Values estimated by a neural network for known or invented materials (not calculations):

- P21/m HfSe3(001) on P4mm PbTiO3(100): ML-r2SCAN+rVV10 with HSE06 band edges ΔE_v (HfSe3 relative to PbTiO3) -0.10 eV
- In2Si2O7(010)/Ba2MgWO6(100) stack: ML-r2SCAN+rVV10 with HSE06 band edges ΔE_v (In2Si2O7 relative to Ba2MgWO6) -0.67 eV
- LaOF(001)/MnTiO3(01-12) stack: ML-r2SCAN+rVV10 with HSE06 band edges ΔE_v (LaOF relative to MnTiO3) -1.18 eV
- R-3m Bi2Se3(0001) on Fm-3m NaF(100): ML-r2SCAN+rVV10 with HSE06 band edges ΔE_v (Bi2Se3 relative to NaF) 2.71 eV
- LiF(100)/CdP2(100) stack: ML-r2SCAN+rVV10 with HSE06 band edges ΔE_v (LiF relative to CdP2) -5.17 eV
- rhombohedral Al2O3(0001)/GeS(100) stack: ML-r2SCAN+rVV10 with HSE06 band edges ΔE_v (Al2O3 relative to GeS) -2.53 eV
- RbSmO2(0001)/BaPdS2(110) stack: ML-r2SCAN+rVV10 with HSE06 band edges (remark: 4f levels left out) ΔE_v (RbSmO2 relative to BaPdS2) -0.36 eV
- GeSe(100)/hexagonal CuAlO2(10-10) stack: ML-r2SCAN+rVV10 with HSE06 band edges ΔE_v (GeSe relative to CuAlO2) 1.28 eV
- TlAsS2(001)/PdS2(001) stack: ML-r2SCAN+rVV10 with HSE06 band edges ΔE_v (TlAsS2 relative to PdS2) -0.40 eV
- C2/m ZnV2O6(10-1) on R-3m KYS2(10-14): ML-r2SCAN+rVV10 with HSE06 band edges ΔE_v (ZnV2O6 relative to KYS2) -2.14 eV
- WSe2(0001)/Ca4Al6O13(100) stack: ML-r2SCAN+rVV10 with HSE06 band edges ΔE_v (WSe2 relative to Ca4Al6O13) 1.34 eV
- ScPdSb(110)/Cu2ZnSnS4(001) stack, lattice match 3: ML-r2SCAN+rVV10 with HSE06 band edges ΔE_v (ScPdSb relative to Cu2ZnSnS4) 0.91 eV